| crystal | symmetry | system | method | remark | result |
|---|---|---|---|---|---|
| YGaN2 (110) surface | Pna2_1 | - | ML-r²SCAN | - | surface energy 1.38 J/m^2 |
| In0.875Ga0.125As0.4375P0.5625/In0.375Ga0.625As0.25P0.75 heterostructure, pseudomorphic on GaSb(001) | - | - | ML-HSE06 + spin-orbit coupling | this method failed a lab check | ΔEv (In0.875Ga0.125As0.4375P0.5625 relative to In0.375Ga0.625As0.25P0.75) -0.16 eV |
| GaAs0.5625P0.4375/In0.5625Al0.4375As0.1875P0.8125 heterostructure, pseudomorphic on GaAs(001) | - | - | ML-HSE06 + spin-orbit coupling | this method failed a lab check | ΔEc (In0.5625Al0.4375As0.1875P0.8125 relative to GaAs0.5625P0.4375) 0.01 eV |
| Hf contact to AlGaN2 (0001) | - | - | ML-r²SCAN with HSE06 band edges | this method failed a lab check | n-type Schottky barrier 1.37 eV |
| BaN2Ge | P4/mmm | - | ML-r²SCAN | - | plasma energy ħω_p 2.09 eV |
| Ga2Te3 (0001) surface | R-3m | - | ML-r²SCAN+rVV10 | - | surface energy 0.17 J/m^2 |
| (O2)SF6 | P-1 | - | ML-HSE | - | predicted Eg 6.94 eV |
| Cu3Ta2O8 | P-1 | (100) surface | ML-r²SCAN+U+rVV10 | - | E_vac − E_VBM 6.84 eV |
| CaAl2 contact to GaN (0001) | - | - | ML-r²SCAN | - | interfacial energy γ -0.27 J/m^2 |
| Sr7Ca3TaFe3 | C2/m | - | ML-r²SCAN | - | predicted Eg 0.00 eV |
| ordered Mg0.25Zn0.75Te (100) surface | P-43m | from the bulk band edges | ML-HSE | - | E_vac − E_VBM 5.69 eV |
| Si0.375Ge0.625/Si0.9375Ge0.0625 heterostructure, pseudomorphic on Ge(001) | - | - | ML-HSE06 + spin-orbit coupling | this method failed a lab check | ΔEc (Si0.9375Ge0.0625 relative to Si0.375Ge0.625) -0.51 eV |
| N-terminated TaN (10−12) (tungsten carbide type)–Pt (001) interface | - | - | ML-r²SCAN+rVV10 | this method failed a lab check | reversible work per unit area to separate the interface into two free surfaces 2.62 J/m^2 |
| amorphous SiO2/HfO2 with an oxide layer of 75% Ce and 25% W | - | - | ML-r²SCAN | a learned potential made the glass; this method failed a lab check; the HfO2 is largely crystalline | ΔVth -0.487 V |
| Ga2W5Re5 | C2/m | - | ML-r²SCAN | - | bulk elastic modulus 307 GPa |
| Ni3Pb electrode on a-Al2O3, interfacial oxygen 7 nm⁻² | - | - | ML-r²SCAN | a learned potential made the glass; this method failed a lab check | Φm,eff 5.27 eV |